* S13Sb27Si11Te49 glass: ML-r²SCAN+D3 (remark: a learned potential made the glass) formation energy -0.09 eV/atom
* MnCr2VTe6 (space group #162): ML-r²SCAN+rVV10 plasma frequency 2.01 eV
* Ta0.41Zr0.38Mg0.14Y0.07O2.03 glass: ML-r²SCAN with HSE06's shift (remark: a learned potential made the glass; this method failed a lab check) estimated Tauc gap 4.91 eV
* ZnGeAsP (space group #9): ML-r²SCAN energy of formation -0.25 eV/atom
* BiCuO2 (space group #11), nitrogen at the oxygen position: ML-HSE06 (remark: further charges may be stable) transition level above valence band (0/-1) 0.37 eV
* Ba3TmMg10Cu (space group #59): ML-r²SCAN phonon-limited resistivity at 300 K 59 μΩ cm
* film of Mo2C on H-terminated diamond(001): ML-r²SCAN interface energy 3.23 J/m²
* Ni(111)/ML α-In2Se3 (octahedral In down) junction: ML-r²SCAN+rVV10 unrelaxed work of separation 1.91 J/m²